formula; space group; system; method; remark; result
Ba2SrMg6Mn2Fe4; I4/mmm; -; ML-DFT-r2SCAN; -; Debye temperature 260 K
MnGe2F6; No. 15; at 300 K; ML-r2SCAN+U; -; frequency below which heat is carried (50%) 36.4 cm-1
Ba3(BO3)As; No. 194; -; ML-DFT-r2SCAN; -; elastic constant (C11) 104 GPa
scheelite-type zirconium germanate; -; V_O, in the growth that favours it most; ML-r2SCAN with HSE06 band edges; further charges may be stable; formation energy with Fermi level at valence band top (charge 0) 1.56 eV
RbMnVCl6 (rubidium manganese vanadium chloride); No. 5; -; ML-r2SCAN+U+rVV10 shifted to the HSE06 gap; -; predicted onset above band gap 0.088 eV
CsCrP2S7; No. 5; -; ML-r2SCAN and HSE06; -; size of hydrostatic d 1.48 pC/N
Cu15YSb4 (copper yttrium antimonide); No. 108; -; ML-DFT-r2SCAN; -; lowest plasma frequency 3.18 eV
BeSi4Te; P3m1; -; ML-r2SCAN+rVV10; -; longitudinal sound speed 6.91 km/s